1. CuAu(101)–TiO2-ended cubic perovskite-type BaTiO$_3$(001) interface: ML-r²SCAN+rVV10 (remark: this method failed a lab check) separation work 1.11 J m⁻²
2. AlW2Ga9 in R-3m: ML-r2SCAN meta-GGA plasma energy ħω_p 3.00 eV
3. AlMg$_2$S$_2$Br$_4$ in No. 11: ML-r2SCAN meta-GGA E$_{form}$ -1.39 eV atom⁻¹
4. VFeS$_3$ in No. 11, at a temperature of 300 K: ML-r²SCAN+rVV10 isotopically pure lattice thermal conductivity 7.3 W/(m K)
5. Ga$_3$NiZr$_3$ in No. 12, (100) surface: an ML model of the study of adsorption in HSE06 (starting from r²SCAN+rVV10's structures) hybrid-DFT (HSE06) adsorption energy for *H -0.89 eV
6. melt-quenched amorphous (SiO$_2$)$_{0.765}$(Al$_2$O$_3$)$_{0.142}$(Y$_2$O$_3$)$_{0.093}$: ML-r²SCAN+rVV10 (remark: a learned potential made the glass) formation energy relative to the pure elements -3.14 eV atom⁻¹
7. Au$_2$Pb/c-BN(110): ML-r²SCAN with HSE06 band edges (remark: this method failed a lab check) electron injection barrier 1.97 eV
8. Pd$_2$Ti$_3$Zr in No. 99, (001) surface: ML-r2SCAN meta-GGA work function Φ 4.22 eV
9. La$_2$Pd$_2$Ti in No. 164: ML-r2SCAN meta-GGA plasma energy ħω_p 3.01 eV
10. amorphous SiO$_2$/HfO$_2$ with a mixed-oxide dipole layer (75% Te, 25% Ba): ML-r2SCAN meta-GGA (remark: a learned potential made the glass; this method failed a lab check; the HfO2 is largely crystalline) V$_{th}$ shift -0.987 V
11. I-42d AgGaS2(101) on Fm-3m SrTe(100), fit 2: ML-r²SCAN+rVV10 with HSE06 band edges VBO (AgGaS$_2$ relative to SrTe) -0.58 eV
12. Na$_4$GeSiO$_6$ in No. 31: ML-r2SCAN meta-GGA estimated band gap 4.07 eV
13. Sr3Sc3Ag6AsSe13 in Pmn21: ML-r²SCAN+rVV10 E$_{form}$ -1.14 eV atom⁻¹
14. Tl2BaNpSe4 in P2/m: ML-r²SCAN+rVV10 hole effective mass 0.58 mₑ
15. Be$_2$PI in No. 122, (101) surface: ML-r2SCAN meta-GGA surface energy 0.54 J m⁻²
16. PbTiO3/AgNbO3 on LaAl0.5Ga0.5O3(001): an ML model of a dielectric-dependent hybrid+SOC (remark: this method failed a lab check) VBO (PbTiO$_3$ relative to AgNbO$_3$) 0.25 eV
17. InAs$_2$Se$_2$ in No. 166: ML-r²SCAN+rVV10 E$_{form}$ -0.28 eV atom⁻¹
18. Ca$_3$SbI$_3$ in No. 214, (100) surface, from the bulk band edges: ML-HSE06 hybrid DFT ionization energy 4.88 eV
19. Ge with a Zr$_{0.8}$Ta$_{0.2}$O$_{2.1}$ overlayer: ML-r²SCAN with hybrid band edges (remark: a learned potential made the glass; this method failed a lab check) conduction band discontinuity (barrier for electrons) 2.02 eV
20. tetragonal MoO$_2$(101)/TiO$_2$(110) (P4$_2$/mnm) interface: ML-r²SCAN+rVV10 with HSE06 band edges (remark: this method failed a lab check) electron injection barrier 0.45 eV
21. SnMnZr$_2$O$_6$ in No. 146, at a temperature of 300 K: ML-r²SCAN+U isotopically pure lattice thermal conductivity 3.7 W/(m K)
22. WO$_3$(001)/NaMgAs(001) interface: ML-r²SCAN+rVV10 (remark: this method failed a lab check) ideal work of separation (W$_{sep}$) 0.72 J m⁻²
23. NbAlSi₂Pb₂ in Amm2, #38, Si interstitial migration, path: the easiest: ML-r²SCAN on a learned potential's paths activation energy for migration 0.55 eV
24. Co$_5$Cr$_3$MnGe in No. 164, (20$\bar{2}$3) surface: ML-r2SCAN meta-GGA work function Φ 4.25 eV
25. Cu$_3$Au(111)–bixbyite-type Sc$_2$O$_3$(110) interface: ML-r²SCAN+rVV10 (remark: this method failed a lab check) separation work 1.02 J m⁻²
26. CaTi$_7$Mn$_7$AgP$_7$Au$_7$ in No. 143: ML-r²SCAN+rVV10 estimated band gap 0.00 eV
27. TiZrPb$_2$O$_8$ in No. 13: ML-r²SCAN+rVV10 effective mass of electrons 0.60 mₑ
28. Ta$_2$HfY$_2$Te$_7$ in No. 187: ML-r2SCAN meta-GGA E$_{form}$ -0.88 eV atom⁻¹
29. BaHfSi₃O₉ in P-6c2, no. 188, nitrogen substitutional on oxygen: ML-r²SCAN with HSE06 band edges (remark: further charges may be stable) acceptor ionization energy (0/-) 2.56 eV
30. Ru$_2$Ir$_9$Nb$_3$Ti$_3$ in No. 6, (111) surface: ML-r2SCAN meta-GGA surface energy 2.82 J m⁻²
31. ZrGaNi in No. 166: ML-r²SCAN, quasi-harmonic to first order average linear CTE at 300 K (r2SCAN) 10.6 ppm/°C
32. Co3Zn in Imm2: ML-r2SCAN meta-GGA estimated band gap 0.00 eV